Estimated by a model fitted to DFT

MnAl (201) (P4/mmm) covered by YB$_2$ (11-20) (P6/mmm) by estimated r2SCAN+rVV10 => work of separation 2.99 J/m²
BaZnOS (011) (Cmcm) covered by Rh (111) (Fm-3m) by estimated r2SCAN+rVV10 (remark: this method failed a lab check: work of separation) => work of separation 1.46 J/m²